{"compound": "TmCo3Si2", "space_group": "P6/mmm", "system": "(11-21) slab", "method": "ML-r²SCAN", "WF [eV]": 4.4}
{"compound": "LaCeIn4Pt2Au2", "space_group": "Pbcm", "system": "(110) slab", "method": "ML-RPBE", "DFT (RPBE) adsorption energy for H* [eV]": -0.2}
{"compound": "I4/mmm TiGa3(101) on Fm-3m CdO(100)", "method": "ML-r²SCAN+rVV10 with HSE06 band edges", "remark": "this method failed a lab check", "Ec − EF at the interface [eV]": -1.0}
{"compound": "Ta3Pd5", "space_group": "P2_1/m", "method": "ML-r²SCAN+rVV10", "enthalpy of formation [eV/atom]": -0.4}
{"compound": "film of PdSi on ZnO (000-1)", "method": "ML-r²SCAN", "specific interface energy γi [J/m2]": -0.4}
{"compound": "TlSn(SO4)2", "space_group": "I41/acd", "method": "ML-r²SCAN", "average electron effective mass [mₑ]": 4}
{"compound": "BaPbAl4O8", "space_group": "Imm2", "method": "ML-r²SCAN", "remark": "without LO-TO splitting", "highest Γ-point phonon frequency [1/cm]": 910}
{"compound": "MnIn2F6", "space_group": "Pnma", "method": "ML-HSE", "ion-clamped dielectric constant": 2.9}